These calculated values have been blurred a little, so none is exact

Crystal & Case & Functional & Remark & Binding energy of the neutral pair [eV] \\
\hline
monoclinic HfO2 & nearest-neighbour pair of a single C atom replacing O and interstitial Cu & approximate HSE06 & a level of C_O–Cu_i may be missing & 4.31 \\